ML estimates for materials that may not exist (not calculations).

## Al4B2O9 (#55)
ML-r2SCAN results
estimated V(dE_g/dV): -6.82 eV

## Y2Sc2Se3S3 (Cmcm)
ML-r2SCAN results
E_b (hole polaron): 41 meV